Surrogate-model predictions

[ML-estimated HSE06] α-quartz SiO₂, Ca_Si–Te_O center: binding energy ((Ca_Si-Te_O)••• from Ca_Si• + Te_O••, > 0 is attractive) = 6.22 eV